These calculated values have been blurred a little, so none is exact.

The approximate r²SCAN with HSE06 band edges value of the electron barrier height for a Ti3Ga contact to 6H-SiC(000-1) (remark: this method failed its lab check) is about 0.5 eV.
We report the approximate DFT-r2SCAN relative energy of the most stable configuration found at 3.85 Å separation (q = +1, closest pair set to zero) for a Ga–Hf defect pair (GaAl–HfAl) in alpha-Al2O3 as 0.07 eV.
The predicted 3D migration barrier for Hf hopping between interstitial positions in gallium phosphide (GaP) (F-43m, zinc-blende, neutral, unpaired electrons: 2), using approximate DFT-HSE06, is 0.75 eV.
For substitutional C on the As site at the In0.5Al0.5As/In0.5Ga0.5As(001) interface (areal density 1.44 × 10¹⁴ cm⁻²), the approximate DFT-r2SCAN energy to transfer the dopant from the In0.5Al0.5As interior to the interface is -0.1 eV.
Checked the approximate DFT-r2SCAN interstitial site energy in the bulk-like region of InP, referenced to the main interfacial site for F as an interstitial at the interface of In0.5Ga0.5As on InP(001) (1.43×10¹⁴ per cm²) and got 0.18 eV.
Estimated association energy for neutral defects (positive = bound) for a W–F defect pair (W_In–F_i) in indium gallium zinc oxide (InGaZnO4) (P2/m, compositionally ordered alloy) (remark: F_i can rearrange into a lower defect) (approximate DFT-HSE06): about 2.55 eV.
The (0/−) CTL above the VBM obtained with approximate PBE0 for a Si atom occupying a Zr lattice site (SiZr) in monoclinic ZrO2 (P21/c) is 5.1 eV.
With the approximate HSE06 + spin-orbit coupling functional, the valence band lineup (Al0.125Ga0.875As measured from ZnS0.5625Te0.4375) for the AlGaAs (12.5% Al)–ZnSTe (43.75% Te) heterointerface, (110) orientation, at the in-plane lattice constant of GaAs works out to about 0.78 eV.
Within approximate DFT-r2SCAN, the partitioning energy (bulk In0.5Ga0.5As minus bulk InP) for S in place of As or P at the interface of In0.5Ga0.5As on InP(001) (1.43×10¹⁴ per cm²) comes to about -0.03 eV.
The short answer is that the approximate DFT-r2SCAN 3D migration barrier for Ru hopping between interstitial positions in tin oxide (SnO2) (P42/mnm, rutile, +2 charge state) (remark: At the highest saddle the closed shell isn't the lowest electronic state; If the spin changes on the way, to 2 unpaired electrons, the barrier in r2SCAN could be as low as 1.88 eV) is about 2.55 eV.
Estimated strongest segregation energy for Ru solute in Ag at 450 K (approximate DFT-r2SCAN): about -0.23 eV.
Evaluating the change in the band offsets of Si0.75Ge0.25 relative to Si for interfacial O_i in Si0.75Ge0.25/Si(110) (areal density 1.19 × 10¹⁴ cm⁻²) (remark: the alloy is an ordered stand-in) with approximate DFT-r2SCAN gives about -0.04 eV.
If you need the association energy for (Cl_Se–V_Zn) (q = +1) from Cl_Se (q = +1) + V_Zn (q = 0) (positive = bound) for Cl on Se's site next to a vacancy of Zn in zinc-blende ZnSe (F-43m) (remark: the host may rearrange around Cl_Se–v_Zn(+1)), approximate DFT-HSE06 gives about 0.81 eV.
Modelling monolayer MoSe2 in contact with Re(0001) with approximate r²SCAN+rVV10, one finds that the unrelaxed W_sep is 1.01 J/m².
For ZrSi on O-terminated diamond(110) (remark: this method failed its lab check), we find the approximate r²SCAN with HSE06 band edges electron barrier height to be 2.34 eV.
